Estimates, from a fitted model

Columns: ML-estimated bulk modulus [GPa]; ML-estimated coefficient of linear thermal expansion [10⁻⁶/K]; ML-estimated thermal conductivity λ [W/(m K)]; ML-estimated volume per atom [Å³/atom]
B0.89C0.11N0.67 | 229 4.2 78 7.9
PrAsS4 | 40.7 12.5 1.52 24
NiP2O6 | 81 10.6 5.8 11.4
NH4As4O6Cl | 25.0 23.3 1.42 13.1
ReCaH9 | 29.4 23.9 2.55 9.1
Os5Ge3 | 258 8.5 7.3 14.4
Na2Cu3Si4S12 | 33.5 13.3 1.31 21
Nd2.72Al0.102Fe0.018O4 | 138 10.1 2.48 16.0
ReRuTeMn (P63/mmc) | 152 10.4 8.9 16.3
Ti0.8Si0.2O2 | 183 7.0 3.65 11.2
YbBr2O3 | 37.5 20.3 2.30 18.3
Ta0.92As0.85P0.15 | 191 7.2 7.0 17.2
Mg(FeSn)6 | 109 15.0 5.4 17.0
Hf4As3 | 139 9.5 5.2 18.9
Fe0.1Co0.9AgO2.06 | 167 7.6 8.6 11.2
Au0.56Pd0.44Te2 | 50.1 13.2 1.44 26